ML estimates for materials that may not exist (not calculations).

When Bi5Sn3 (P63/mcm, No. 193) is calculated with ML-r²SCAN, the mean linear thermal expansion at 300 K is 17.4 ppm/K.
When DyHf4N6 (Cmcm, No. 63) is calculated with ML-r2SCAN, quasi-harmonic to first order, the mean linear thermal expansion at 300 K by r2SCAN is 6.5 10⁻⁶/K.